junction between Si1−xGex (x = 0.5625) and Al0.625Ga0.375As0.4375P0.5625, (001) orientation, at the in-plane lattice constant of Si0.6875Ge0.3125; ML-HSE06 + SOC (remark: this method failed a lab check); conduction band offset ΔEc (positive if lower in Si0.4375Ge0.5625): 0.00 eV
junction between HgxCd1−xTe (x = 0.6875) and AlAs1−xSbx (x = 0.875), (001) orientation, at the in-plane lattice constant of InAs; ML-HSE06 + SOC (remark: this method failed a lab check); conduction band offset ΔEc (positive if lower in Hg0.6875Cd0.3125Te): 1.09 eV
Ag16Zn8OsSi7O32 (space group P1); ML-r2SCANh; formation enthalpy: -1.48 eV per atom
OsCo2 (0001) (space group P-3m1); ML-RPBE; RPBE ΔE_ads(*O): 0.05 eV
SrLa2MnO6 (space group P2_1); ML-r2SCAN; direction-averaged coefficient of linear thermal expansion (CLTE) at room temperature: 9.4 ppm/°C
RbTlSe5 (space group P3m1); ML-HSE06; predicted VBM–CBM gap: 1.19 eV
KLi3YF7 (space group Cmm2); ML-r2SCAN; effective mass of electrons: 0.70 m_0
AcPdI (space group P-3m1); ML-r2SCAN; modulus of rigidity (G): 7.6 GPa